Estimated by a model fitted to DFT

* cubic Ba₃SnO(100) on cubic Ir(111): estimated r2SCAN+rVV10 W_sep 2.5 J/m2
* P212121 BeO2H2(101) on P63/mmc MoTe2(0001): estimated r2SCAN+rVV10 W_sep 0.2 J/m2
* R-3m CdCl2(0001) on I4/m Ga2Te5(100): estimated r2SCAN+rVV10 W_sep 0.1 J/m2
* hexagonal Nd(0001) on cubic YH₂(110): estimated r2SCAN+rVV10 W_sep 1.6 J/m2
* Fddd TiGe2(111) on Fm-3m Au(111): estimated r2SCAN+rVV10 W_sep 1.9 J/m2
* hexagonal TaB₂(0001) on rhombohedral MoB₂(101̄4): estimated r2SCAN+rVV10 W_sep 5 J/m2
* hexagonal TaS₂(0001) on cubic NbO(100): estimated r2SCAN+rVV10 W_sep 2.7 J/m2
* Pn-3m Cu2O(110) on Pnma GeS(001): estimated r2SCAN+rVV10 W_sep 1.1 J/m2